| Crystal | Theory | Remark | Electron barrier from the first layer into the second [eV] |
|---|---|---|---|
| β-In0.25Ga1.75O3/β-Al0.75In0.5Ga0.75O3 heterojunction (substrate: β-Al0.5In0.5GaO3(010)) | an ML model of a dielectric-dependent hybrid + spin-orbit coupling | this method failed a lab check | 0.25 |